compound; theory; remark; ΦBn [eV]
Co (100) [Fm-3m]/LaVO4 (001) [P21/c] stack; ML-r2SCAN+rVV10 with HSE06 band edges; this method failed a lab check; 0.89